Predictions of a model fitted to DFT (not first-principles results).

1. samarium lithium selenide SmLiSe2 in P3m1, neutral Se vacancy (V_Se), Se-rich: ML-r2SCAN+rVV10 ΔEf 4.65 eV
2. Y4PO4I in Cmmm: ML-DFT (r2SCAN) r2SCAN electronic dielectric constant 5.57